Estimates from a network trained on simulations for real and hypothetical materials

[ML-r²SCAN on a learned potential's paths] BaNiTi2O6 (I4mm, No. 107), oxygen diffusion via vacancies, ion charge: -2, path: the easiest: migration barrier = 0.56 eV
[ML-r2SCAN meta-GGA] CuMg2GaS4 (I-4, No. 82), (100) slab, from the bulk band edges: ionization potential = 6.10 eV
[ML-r²SCAN+rVV10 with HSE06 band edges] Cr(110)–NaTaO3(001) interface: n-type barrier height = 0.02 eV
[ML-r2SCAN meta-GGA] BaZnGaF7 (P2_1/c, No. 14), (001) slab: γ_surf = 0.52 J m-2
[ML-r²SCAN+U] Ba3Be3Fe2O8 (Pm), at 300 K: κ_lat without phonon-isotope scattering = 2.42 W/mK
[ML-r²SCAN+rVV10] SnGeBi2Se6 (P2_1/m, No. 11): predicted band gap = 0.59 eV
[ML-r²SCAN+D4] SnSeS (P21/c): shear elastic modulus = 7.8 GPa
[ML-r²SCAN+rVV10] MgZnTe2 (Ibam): mean κ_lat at room temperature with no phonon–isotope scattering (r2SCAN phonon BTE) = 4.2 W/mK
[an ML model of a learned potential] a-Si0.47Al0.26Y0.21Ti0.06O0.96N0.54: specific mass = 3.44 g/cm3
[ML-r2SCAN meta-GGA] SrV4N4 (I4/mmm): incompressibility = 173 GPa
[ML-r²SCAN+rVV10] TcIn26P26Se (F-43m, No. 216): E_form = -0.31 eV/atom
[ML-r²SCAN+rVV10, without spin-orbit coupling, over all directions] RbBeCl3 (C2/m, No. 12): CBM effective mass = 0.42 mₑ
[ML-r2SCAN meta-GGA] Ir2ScAl (P4/mmm), (211) surface: E_vac − EF = 4.01 eV
[an ML model of a dielectric-dependent hybrid with spin–orbit coupling] AgTaO3/PbHfxTi1−xO3 (x = 0.5) interface on a (001) CaSnO3 substrate (remark: this method failed a lab check): valence band offset of AgTaO3 with respect to PbHf0.5Ti0.5O3 = -0.37 eV
[ML-r2SCAN meta-GGA] PrNO4 (P2_1/c, No. 14): mean linear CTE at room temperature = 13.5 ×10⁻⁶ K⁻¹
[ML-r2SCAN meta-GGA] Ag2GaAl6 (Immm, No. 71): predicted band gap = 0.00 eV
[ML-r²SCAN+rVV10] Pm-3m NiAl(110) on Fd-3m ZnGa2O4(100) (remark: this method failed a lab check): work of interfacial separation = 2.18 J m-2
[ML-HSE06, on the structure from r²SCAN] BaBi2O4 (C2/m, No. 12): ion-clamped dielectric constant = 4.24
[ML-DD-r²SCANH with spin-orbit coupling] Ga2TeSe (P-6m2): predicted band gap = 1.16 eV
[ML-HSE06 hybrid DFT] Ba3Sr2Y4Pb3F28 (P-1, No. 2): predicted band gap = 6.98 eV
[ML-r²SCAN+U] NiIrSbO6 (P42nm): E_form = -1.30 eV/atom
[ML-r²SCAN+rVV10] La4SiO8 (Pnma, No. 62): incompressibility = 117 GPa
[ML-r2SCAN meta-GGA] VFe2Zn9 (P4/mmm, No. 123): predicted band gap = 0.00 eV
[ML-r2SCAN meta-GGA] Sc2IrAu (Fm-3m), (111) surface: E_vac − EF = 3.51 eV
[ML-r²SCAN+rVV10] RhTe2/1L ZrNCl junction: rigid work of separation = 0.22 J m-2
[ML-r2SCAN meta-GGA] K6Be2Zn2Se4S3 (P2_1/c, No. 14), temperature: 300: mean κ_lat at room temperature with no phonon–isotope scattering (r2SCAN phonon BTE) = 0.78 W/mK
[ML-r2SCAN meta-GGA] Ba2Pt4HgSn3 (P-4m2, No. 115): shear elastic modulus = 16.0 GPa
[ML-r2SCAN meta-GGA] amorphous SiO2/HfO2 with a mixed-oxide dipole layer (75% Po, 25% V) (remark: a learned potential made the glass; this method failed a lab check; the HfO2 is largely crystalline): shift in threshold voltage = -0.856 V
[ML-r²SCAN+rVV10] Pd(111)–MgB-terminated MgB2(10−14) interface (remark: this method failed a lab check): work of separation (WoS) = 3.59 J m-2
[ML-r²SCAN+rVV10] BaTiO3(11-20) [R3m]/Te2O5(001) [P2_1] junction (remark: this method failed a lab check): work of interfacial separation = 1.28 J m-2
[ML-r²SCAN+rVV10] As(0001) [R-3m]/SrTl(110) [Pm-3m] junction (remark: this method failed a lab check): work of interfacial separation = 0.95 J m-2
[ML-r2SCAN meta-GGA] a-Ti23As51Se26 (at.%) (remark: a learned potential made the glass): static dielectric constant ε0 = 18.9